Machine-learning estimates (not calculations).

Q: What does ML-BEEF-vdW, on RPBE's structures give for a (001)-oriented surface of tetragonal Fe2In3 (I4/mmm)?
A: The O adsorption energy (BEEF-vdW) is 0.55 eV.

Task: estimate the ML model of the study of adsorption in HSE06+D4 (starting from r2SCAN+rVV10's structures) result for a (0001)-oriented surface of rhombohedral Ag6BiF12 (R-3).
Answer: ΔE_ads(CO) at the HSE06-D4 level -0.57 eV

Q: What does an ML model of the study of adsorption in HSE06+D4 (starting from r2SCAN's structures) give for the (110) surface of CdFe2O4 (Imma)?
A: The ΔE_ads(OH) at the HSE06-D4 level is 0.42 eV.

Q: What does an ML model of the study of adsorption in HSE06+D4 (starting from r2SCAN's structures) give for a (001)-oriented surface of triclinic BaSrPbSi3O9 (P-1)?
A: The HSE06-D4 Ead of H is 1.33 eV.

Task: estimate the ML model of the study of adsorption in HSE06 (starting from r2SCAN's structures) result for a (001)-oriented surface of orthorhombic PuRhBi (Pnma).
Answer: ΔE_H* (HSE06) -0.45 eV

Task: estimate the ML model of the study of adsorption in HSE06 (starting from r2SCAN's structures) result for a (110)-oriented surface of cubic Al3Co8Si5 (Pm-3m).
Answer: ΔE_H* (HSE06) -0.67 eV

Task: estimate the ML-RPBE result for the (11-26) surface of Mn3CrS6 (R-3).
Answer: RPBE ΔE_ads(*H) 0.08 eV

Q: What does an ML model of the study of adsorption in HSE06 (starting from r2SCAN's structures) give for a (001)-oriented surface of monoclinic SmSc2AsTe3 (P21/m)?
A: The ΔE_N* (HSE06) is 0.93 eV.

Q: What does ML-r2SCAN give for a (11-21)-oriented surface of hexagonal MnRu5 (P-62m)?
A: The r2SCAN-calculated adsorption energy E_ads for CO is -2.35 eV.

Q: What does ML-r2SCAN give for a (110)-oriented surface of cubic MgNbPt2 (Fm-3m)?
A: The r2SCAN-calculated adsorption energy E_ads for CO is -2.08 eV.

Q: What does an ML model of the study of adsorption in HSE06+D4 (starting from r2SCAN's structures) give for a (011)-oriented surface of triclinic Zr3Ta9Al3V4W2 (P-1)?
A: The ΔE_ads(OH) at the HSE06-D4 level is -2.34 eV.

Task: estimate the ML model of the study of adsorption in HSE06+D4 (starting from r2SCAN+rVV10's structures) result for the (11-20) surface of Sn3GeSe4 (R3m).
Answer: HSE06-D4 Ead of O 1.24 eV

Task: estimate the ML model of the study of adsorption in HSE06+D4 (starting from r2SCAN's structures) result for a (10-11)-oriented surface of rhombohedral WB3 (R-3m).
Answer: ΔE_ads(CO) at the HSE06-D4 level -2.14 eV

Task: estimate the ML-r2SCAN result for a (101)-oriented surface of orthorhombic Hf2Mg5Ta3Rh5 (Pnma).
Answer: r2SCAN-calculated sulfur adsorption energy ΔE_S -3.22 eV

Task: estimate the ML-r2SCAN result for the (011) surface of C4H10Cl2NOP (P21/c).
Answer: r2SCAN-calculated fluorine adsorption energy ΔE_F 0.93 eV

Q: What does ML-r2SCAN give for the (110) surface of Ru2NbGa (Fm-3m)?
A: The r2SCAN-calculated fluorine adsorption energy ΔE_F is -1.48 eV.

Q: What does ML-RPBE give for a (100)-oriented surface of tetragonal Pt5Sn2 (P4/mmm)?
A: The RPBE ΔE_ads(*C) is 2.62 eV.

Q: What does ML-r2SCAN give for a (110)-oriented surface of orthorhombic Ti4AlC2 (Cmcm)?
A: The r2SCAN-calculated sulfur adsorption energy ΔE_S is -3.60 eV.

Q: What does ML-r2SCAN give for a (20-1)-oriented surface of monoclinic La5Tl2 (C2/c)?
A: The r2SCAN-calculated sulfur adsorption energy ΔE_S is -3.88 eV.

Q: What does ML-RPBE give for a (110)-oriented surface of monoclinic Ag4ZrTe4 (P2/m)?
A: The RPBE ΔE_ads(*H) is 0.96 eV.

Task: estimate the ML model of the study of adsorption in HSE06 (starting from r2SCAN's structures) result for the (122) surface of MnRhSb4 (P-1).
Answer: ΔE_H* (HSE06) -0.01 eV

Task: estimate the ML-RPBE result for a (100)-oriented surface of monoclinic C4H7NO4 (P21).
Answer: RPBE ΔE_ads(*O) 2.67 eV

Q: What does an ML model of the study of adsorption in HSE06+D4 (starting from r2SCAN's structures) give for the (211) surface of SrAu4Sn6 (I-42m)?
A: The HSE06-D4 Ead of O is -0.07 eV.

Task: estimate the ML-RPBE result for a (31-1)-oriented surface of monoclinic Mn5Al6Zn2Ag3Au24 (C2/m).
Answer: RPBE ΔE_ads(*H) 0.08 eV

Task: estimate the ML model of the study of adsorption in HSE06+D4 (starting from r2SCAN's structures) result for the (115) surface of Ti3Ga7 (P-4m2).
Answer: HSE06-D4 Ead of H -0.61 eV

Task: estimate the ML-RPBE result for a (210)-oriented surface of orthorhombic CaGeO3 (Pnma).
Answer: RPBE ΔE_ads(*H) 0.03 eV

Q: What does ML-r2SCAN give for a (100)-oriented surface of tetragonal Li2CdSnSe4 (I-4)?
A: The r2SCAN-calculated sulfur adsorption energy ΔE_S is -0.24 eV.

Q: What does ML-RPBE give for a (001)-oriented surface of tetragonal NbNiCuZn (P4mm)?
A: The *CO adsorption energy ΔE from RPBE is -0.97 eV.

Task: estimate the ML-RPBE result for a (100)-oriented surface of orthorhombic TiPt3 (Pmmn).
Answer: *CO adsorption energy ΔE from RPBE -1.25 eV

Task: estimate the ML model of the study of adsorption in HSE06+D4 (starting from r2SCAN's structures) result for a (310)-oriented surface of tetragonal Nb4RhNi10 (I4/m).
Answer: HSE06-D4 Ead of H -1.03 eV

Task: estimate the ML-RPBE result for a (001)-oriented surface of tetragonal Zr2CuAg3 (P-4m2).
Answer: RPBE ΔE_ads(*C) 2.61 eV

Task: estimate the ML-RPBE result for a (101)-oriented surface of tetragonal Pt4Cu5 (I4/mmm).
Answer: RPBE ΔE_ads(*O) 1.13 eV